Surrogate-model predictions

R-3m RbHoO2(0001) on R3m ZrCl2(0001); ML-predicted r²SCAN+rVV10; interface separation energy: 0.18 J/m^2
Pm-3m ErMg(111) on C2/m NbSb2(10-1); ML-predicted r²SCAN+rVV10; interface separation energy: 2.45 J/m^2
TiSi2(010) [Fddd] grown on FePd(101); ML-predicted r²SCAN+rVV10; interface separation energy: 3.28 J/m^2
Hf(0001) grown on PtCoO2(01-12); ML-predicted r²SCAN+rVV10; interface separation energy: 4.68 J/m^2